Surrogate-model predictions

When the (0001) surface plane of BeGaPS (space group R3m) (from the bulk band edges) is calculated with ML-r2SCAN meta-GGA, the ionization energy is 5.56 eV.

When the (01-1) surface of Ba2(C2O4)(HPO3)2·4H2O (space group P-1) (from the bulk band edges) is calculated with ML-r2SCAN meta-GGA, the ionization energy is 7.03 eV.

When the (110) surface plane of Nb2Ni3Se8 (space group Pbam) (from the bulk band edges) is calculated with ML-r2SCAN meta-GGA, the ionization energy is 5.36 eV.

We ran ML-r²SCAN+rVV10 on the (010) surface of RbTlFeCl4 (space group P-1) (from the bulk band edges) and found that its ionization energy is 5.26 eV.

When the (100) surface plane of TaMoO4 (space group I41md) (from the bulk band edges) is calculated with ML-r²SCAN+U, the ionization energy is 5.46 eV.

We ran ML-HSE06 hybrid DFT on the (100) surface of PtP2 (space group P21/c) (from the bulk band edges) and found that its ionization energy is 5.77 eV.

When the (120) surface plane of CaGa2Te4 (space group I-4) (from the bulk band edges) is calculated with ML-r²SCAN+rVV10, the ionization energy is 5.66 eV.

When the (100) surface plane of Si2H20CuAg2N6O22P6 (space group P-1) (from the bulk band edges) is calculated with ML-r²SCAN+rVV10, the ionization energy is 6.04 eV.

When the (11-24) surface of PbMgHgF6 (space group P-31c) (from the bulk band edges) is calculated with ML-r2SCAN meta-GGA, the ionization energy is 7.27 eV.

When the (111) surface plane of aluminum nitride (space group Fm-3m) (from the bulk band edges) is calculated with ML-r2SCAN meta-GGA, the ionization energy is 5.11 eV.

When the (210) surface plane of ordered Rb2Se0.5S2.5 (space group Pmc21) (from the bulk band edges) is calculated with ML-HSE06 hybrid DFT, the ionization energy is 4.50 eV.

When the (11-20) surface plane of BeSc7Br12 (space group R-3) (from the bulk band edges) is calculated with ML-r2SCAN meta-GGA, the ionization energy is 4.03 eV.

When the (100) surface plane of Bi4O4Se3 (space group P4/mmm) (from the bulk band edges) is calculated with ML-r2SCAN meta-GGA, the ionization energy is 4.50 eV.

When the (20-1) surface plane of CuF4 (space group P21/c) (from the bulk band edges) is calculated with ML-r²SCAN+U+rVV10, the ionization energy is 10.19 eV.

When the (001) surface plane of Ba(YF4)2 (space group C2/m) (from the bulk band edges) is calculated with ML-HSE06 hybrid DFT, the ionization energy is 9.39 eV.

When the (100) surface plane of BaLuCrO4 (space group I4mm) (from the bulk band edges) is calculated with ML-HSE06 hybrid DFT, the ionization energy is 4.27 eV.

When the (011) surface plane of SrCaCN2F2 (space group Pbcm) (from the bulk band edges) is calculated with ML-HSE06 hybrid DFT, the ionization energy is 5.69 eV.

When the (20-21) surface plane of SrScSi4N7 (space group P63mc) (from the bulk band edges) is calculated with ML-HSE06 hybrid DFT, the ionization energy is 6.18 eV.

We ran ML-HSE06 hybrid DFT on the (010) surface plane of barium chromate (space group P21/c) (from the bulk band edges) and found that its ionization energy is 8.21 eV.

When the (010) surface plane of LiAl3ZnAgTe5P (space group P-1) (from the bulk band edges) is calculated with ML-HSE06 hybrid DFT, the ionization energy is 5.71 eV.

We ran ML-r2SCAN meta-GGA on the (01-1) surface of BiSbO2S (space group P-1) (from the bulk band edges) and found that its ionization energy is 5.14 eV.

We ran ML-HSE06 hybrid DFT on the (10-1) surface plane of Al3BO6 (space group P-1) (from the bulk band edges) and found that its ionization energy is 8.32 eV.

When the (10-14) surface plane of GeSb4S7 (space group P-3m1) (from the bulk band edges) is calculated with ML-r²SCAN+rVV10, the ionization energy is 4.87 eV.

We ran ML-HSE06 hybrid DFT on the (01-11) surface plane of Li2CrO2F (space group P-3m1) (from the bulk band edges) and found that its ionization energy is 5.52 eV.